Be5Au on AlAs(001) was studied in ML-r²SCAN with HSE06 band edges (remark: this method failed a lab check), where its electron barrier equals 0.89 eV.

Within ML-HSE06 + spin-orbit coupling, the Ga0.5625Al0.4375As/InP heterojunction on a (110) InP substrate (remark: this method failed a lab check) is found to have an electron barrier from the first layer into the second of -0.15 eV.

Within ML-r²SCAN with HSE06's shift, Ge23Te32Se45 glass (at.%) (remark: a learned potential made the glass; this method failed a lab check) is found to have a predicted Tauc gap of 1.04 eV.

Within ML-r²SCAN+rVV10, the (0001) surface of CdCl6Cs4O6W2 (R-3m) is found to have an ionization energy of 6.33 eV.

Cu7InNa8S8 (Fddd) was studied in ML-r2SCAN, where its formation energy equals -0.81 eV per atom.

Hg4MgPtS2Te5 (I-4) was studied in ML-r²SCAN+rVV10, where its formation energy equals -0.29 eV per atom.

GaAs0.75Sb0.25/GaSb on In0.375Al0.625As(110) was studied in ML-HSE06 + spin-orbit coupling (remark: this method failed a lab check), where its hole barrier from the first layer into the second equals -0.68 eV.

Within ML-r2SCAN, C2Nb3Sb2Ti (P3m1) is found to have a plasma frequency of 4.47 eV.

Within ML-r²SCAN+rVV10 with HSE06 band edges, the AgLaOS(001)/GaP(100) interface, lattice match 2 is found to have a valence offset (film less substrate) of -0.59 eV.

Within ML-OFR2, Pd5TeY (P4/mmm) is found to have a formation energy of -0.62 eV per atom.

amorphous Mg49Hf44Al7 oxide was studied in ML-r²SCAN+rVV10 (remark: a learned potential made the glass), where its density equals 6.58 g/cm³.

BeCsF6Y (P2_1/m) was studied in ML-r2SCAN, where its formation energy equals -3.86 eV per atom.